Surrogate-model predictions

ML-estimated r²SCAN+rVV10 run on R-3m NaTmS2(10-14) on Fm-3m CdF2(110) finished: ideal work of separation = 1.28 J m-2
ML-estimated r²SCAN+rVV10 run on film of cubic LaMg(100) on cubic SrTiO₃(110) (remark: this method failed a lab check: work of separation) finished: ideal work of separation = 1.73 J m-2
ML-estimated r²SCAN+rVV10 run on film of NiAs-type RhTe(101̄0) on cubic BaSnO₃(100) (remark: this method failed a lab check: work of separation) finished: ideal work of separation = 0.45 J m-2
ML-estimated r²SCAN+rVV10 run on film of cubic RbCl(100) on tetragonal Li₂CN₂(101) finished: ideal work of separation = 0.39 J m-2
ML-estimated r²SCAN+rVV10 run on I4/mcm V5Si3(101) on Fm-3m RbI(110) (remark: this method failed a lab check: work of separation) finished: ideal work of separation = 0.64 J m-2
ML-estimated r²SCAN+rVV10 run on Pnma MoGe2(001) on P4/mcc TaTe4(100) finished: ideal work of separation = 1.51 J m-2
ML-estimated r²SCAN+rVV10 run on film of cubic PbTe(100) on tetragonal NiF₂(100) finished: ideal work of separation = 0.52 J m-2
ML-estimated r²SCAN+rVV10 run on film of cubic LiZn(110) on hexagonal SrAs(101̄0) (remark: this method failed a lab check: work of separation) finished: ideal work of separation = 1.27 J m-2